{"compound": "Tl2HgCdO4", "space_group": "P4/mmm", "method": "ML-DFT-r2SCAN", "Debye temperature (Θ_D) [K]": 200}